Machine-learning estimates, not calculations

## hexagonal GeO₂, silicon-on-germanium substitution neighboring an yttrium-on-germanium substitution
ML-predicted HSE06 results
remark: shallow levels aren't counted
ε(+/0) − Ev: 1.19 eV

## m-ZrO₂, sodium-on-zirconium substitution neighboring a rhenium-on-zirconium substitution
ML-estimated HSE06 results
remark: shallow levels aren't counted
ε(-/2-) − Ev: 3.43 eV

## zinc-blende InP (F-43m), Ga on P's site next to Sn on In's site
estimated HSE06 results
remark: shallow levels aren't counted
ε(+/0) − Ev: 0.47 eV

## ferroelectric orthorhombic HfO₂, lithium-on-hafnium substitution neighboring a tungsten-on-hafnium substitution
surrogate HSE06 results
remark: shallow levels aren't counted
ε(3-/4-) − Ev: 5.29 eV

## 4H-SiC, palladium-on-carbon substitution neighboring a fluorine interstitial defect
ML-predicted HSE06 results
remark: shallow levels aren't counted
acceptor ionization energy (0/-): 1.76 eV

## α-quartz SiO₂, aluminum-on-silicon substitution neighboring a beryllium-on-silicon substitution
estimated HSE06 results
remark: shallow levels aren't counted
ε(2-/3-) − Ev: 4.8 eV

## α-GaN, cadmium-on-gallium substitution neighboring an yttrium-on-gallium substitution
ML-predicted HSE06 results
remark: shallow levels aren't counted
acceptor ionization energy (0/-): 0.5 eV

## HfZrO₄ (Pc), yttrium-on-hafnium substitution neighboring a zinc-on-hafnium substitution, ordered mixed crystal
surrogate HSE06 results
remark: shallow levels aren't counted
ε(-/3-) − Ev: 1.5 eV

## α-Al₂O₃, germanium-on-aluminum substitution neighboring a lithium-on-aluminum substitution
estimated HSE06 results
remark: shallow levels aren't counted
acceptor ionization energy (0/-): 1.07 eV

## C (Fd-3m), substitutional lutetium impurity neighboring a sodium interstitial defect
surrogate HSE06 results
remark: shallow levels aren't counted
ε(2+/+) − Ev: 0.7 eV

## anatase TiO2 (I41/amd), Be on Ti's site next to Y on Ti's site
ML-predicted HSE06 results
remark: shallow levels aren't counted
ε(-/3-) − Ev: 1.61 eV

## β-Si₃N₄, scandium-on-silicon substitution neighboring a zirconium-on-silicon substitution
ML-predicted HSE06 results
remark: shallow levels aren't counted
acceptor ionization energy (0/-): 0.68 eV

## hexagonal La₂O₃, yttrium-on-lanthanum substitution neighboring a sodium interstitial defect
ML-HSE06 results
remark: shallow levels aren't counted
acceptor ionization energy (0/-): 5.16 eV

## wurtzite AlN (P63mc), C on N's site next to interstitial N
estimated HSE06 results
remark: shallow levels aren't counted
ε(-/2-) − Ev: 3.74 eV

## bixbyite In₂O₃ (Ia-3), gallium-on-indium substitution neighboring a lithium-on-indium substitution
ML-estimated HSE06 results
remark: shallow levels aren't counted
acceptor ionization energy (0/-): 1.08 eV

## alpha-BeO, barium-on-beryllium substitution neighboring a nitrogen-on-oxygen substitution
ML-predicted HSE06 results
remark: shallow levels aren't counted
ε(+/0) − Ev: 2.54 eV

## alpha-SnO, lithium interstitial defect neighboring a vanadium interstitial defect
ML-HSE06 results
remark: shallow levels aren't counted
ε(3+/2+) − Ev: 0.22 eV

## diamond cubic Si (Fd-3m), La on Si's site next to interstitial Cu
ML-predicted HSE06 results
remark: shallow levels aren't counted
ε(+/0) − Ev: 0.48 eV

## InGaZnO4 (P2/m), Ga on Zn's site next to K on Ga's site, an ordered alloy
ML-predicted HSE06 results
remark: shallow levels aren't counted
ε(2+/+) − Ev: 0.09 eV

## rhombohedral LaAlO₃ (R-3c), carbon-on-oxygen substitution neighboring a titanium-on-aluminum substitution
ML-HSE06 results
remark: shallow levels aren't counted
ε(+/0) − Ev: 2.65 eV

## β-Ga2O3 (C2/m), Ti on Ga's site next to interstitial Cr
ML-predicted HSE06 results
remark: shallow levels aren't counted
ε(+/0) − Ev: 3.89 eV

## cubic BAs (F-43m), Br on As's site next to Zr on B's site
ML-HSE06 results
remark: shallow levels aren't counted
acceptor ionization energy (0/-): 1.78 eV

## zinc blende CdTe (F-43m), silicon-on-cadmium substitution neighboring a sodium interstitial defect
estimated HSE06 results
remark: shallow levels aren't counted
ε(3+/+) − Ev: 0.9 eV

## zinc blende BN, cadmium-on-boron substitution neighboring a boron vacancy
ML-predicted HSE06 results
remark: shallow levels aren't counted
acceptor ionization energy (0/-): 1.85 eV

## MgO (Fm-3m), P on Mg's site next to interstitial C
ML-HSE06 results
remark: shallow levels aren't counted
ε(2+/+) − Ev: 2.64 eV

## cubic Y₂O₃, oxygen vacancy neighboring an iron interstitial defect
estimated HSE06 results
remark: shallow levels aren't counted
ε(2+/+) − Ev: 3.43 eV

## zinc-blende GaSb (F-43m), interstitial Co next to interstitial Cr
estimated HSE06 results
remark: shallow levels aren't counted
ε(2+/+) − Ev: 0.15 eV